Surrogate-model predictions for real and hypothetical materials (not first-principles results):

When the (001) surface of Al2SbAs (I-42d) (from the bulk band edges) is calculated with ML-HSE, the ionisation energy is 5.67 eV.
When C$_{4}$H$_{5}$CuN$_{2}$S$_{3}$(001) (P2$_{1}$/c) (from the bulk band edges) is calculated with ML-HSE, the ionisation energy is 5.82 eV.
We ran ML-r²SCAN on Ag2 Ga1 Sb1 Se4(001) (I$\bar{4}$2m) (from the bulk band edges) and found that its ionisation energy is 4.89 eV.
We ran ML-r2SCAN+rVV10 on K1 S2 Sb1(301) (C2/c) (from the bulk band edges) and found that its ionisation energy is 4.42 eV.
When a (001) slab of In$_{2}$O$_{3}$ (indium sesquioxide) (Fddd) (from the bulk band edges) is calculated with ML-r²SCAN, the ionisation energy is 6.79 eV.
When Li3 Mg2 Se6 U1(001) (C2/m) (from the bulk band edges) is calculated with ML-r²SCAN, the ionisation energy is 4.73 eV.
When LiO₈SmW₂ (112) (I4̄) (from the bulk band edges) is calculated with ML-HSE (remark: 4f levels left out), the ionisation energy is 8.86 eV.
We ran ML-r2SCAN+rVV10 on Cd1 Cu1 S2 Tl1(010) (Cmme) (from the bulk band edges) and found that its ionisation energy is 3.98 eV.
When the (100) surface of Bi2AsSe2 (C2/m) (from the bulk band edges) is calculated with ML-HSE, the ionisation energy is 5.03 eV.
When spinel magnesium cobaltite(111) (from the bulk band edges) is calculated with ML-HSE, the ionisation energy is 4.89 eV.
When the (110) surface of Cs2PbS3 (P-1) (from the bulk band edges) is calculated with ML-r²SCAN, the ionisation energy is 4.49 eV.
When Li3 Nb1 Te4(100) (P$\bar{4}$3m) (from the bulk band edges) is calculated with ML-r2SCAN+rVV10, the ionisation energy is 4.68 eV.